# Properties predicted by machine learning for materials that may not exist

We ran ML-r²SCAN with HSE06 band edges on Ta5B6 on InGaAs2(110) (remark: this method failed a lab check) and found that its n-type barrier height is -0.17 eV.
We ran ML-r2SCAN on NdRhMn [P-62m] and found that its electron-phonon resistivity at 300 K is 90 μΩ cm.
When Cu2MnTiS4 [I-42m] is calculated with ML-r²SCAN+rVV10, the CBM effective mass is 1.37 m₀.
We ran ML-r²SCAN+rVV10 on a (10-10)-oriented hexagonal YCu3 surface [P6_3/mmc] and found that its electron work function is 3.30 eV.